Machine-learning estimates for possibly hypothetical materials (not calculations)

With ML-DFT-r2SCAN, we obtain for the Ca-Al-Bi compound Ca10Al3Bi3 (P-62m) a plasma energy of 1.36 eV.